These calculated values have been blurred a little, so none is exact.

At the approximate r²SCAN+rVV10 level, the work of separation for a PdCoO2(01-12)/V2Se9(110) junction (remark: this method failed a lab check: work of separation) is about 1.42 J/m^2.
Next is I-42d AgGaS2(101) on I-42d ZnSnP2(100), where approximate r²SCAN+rVV10 with HSE06 band edges puts the conduction band offset Ec(AgGaS2) − Ec(ZnSnP2) at about 0.18 eV.
With exchange and correlation described by approximate DFT-HSE06, the pair binding energy (energy cost of separating the pair) for neutral pair from neutral constituents for a cadmium substitutional on gallium paired with a tin substitutional on gallium in gallium(III) nitride is 3.1 eV.
Density functional theory with approximate DFT-r2SCAN puts the migration barrier for 3D percolation for Al_i diffusion in ordered zinc blende Si0.5Ge0.5 (singly positive) (remark: At the highest saddle the closed shell isn't the lowest electronic state; If the spin changes on the way, to 2 unpaired electrons, the barrier in r2SCAN could be as low as 1.22 eV) at about 1.6 eV.
Within approximate r²SCAN+rVV10 with HSE06 band edges, the conduction band offset Ec(Rb2O) − Ec(Mg3P2) for Rb2O(110) on Mg3P2(110) comes to 0.13 eV.
When an oxygen–silicon divacancy in sinoite (disilicon dinitride oxide) (remark: v_Si can rearrange into a lower defect) is treated with approximate DFT-HSE06, the pair binding energy (energy cost of separating the pair) for neutral pair from neutral constituents is about 3.49 eV.
In this work, the Gibbs free energy of grain boundary segregation for Mo solute in Ir at 600 K at the approximate DFT-r2SCAN level is -0.15 eV.
For the pair binding energy (energy cost of separating the pair) for neutral pair from neutral constituents of an oxygen divacancy in cuprite (dicopper oxide), approximate DFT-HSE06 yields -0.2 eV.
As for the ZrN(100)/ML h-BN junction, the work of adhesion W_adh for rigid separation with approximate r²SCAN+rVV10 comes out at about 0.32 J/m^2.
Turning to Bi4Si3O12(110) on BeSe(110), the approximate r²SCAN+rVV10 with HSE06 band edges conduction band offset Ec(Bi4Si3O12) − Ec(BeSe) amounts to -0.9 eV.
The conduction band offset Ec(ZnTe) − Ec(ZnF2) obtained with approximate r²SCAN+rVV10 with HSE06 band edges for ZnTe(110) on ZnF2(110) is about 0.54 eV.
Approximate DFT-HSE06 predicts the pair binding energy (energy cost of separating the pair) for neutral pair from neutral constituents for a vacancy on the silicon sublattice paired with a hydrogen interstitial in α-quartz silicon dioxide to be about 5.28 eV.
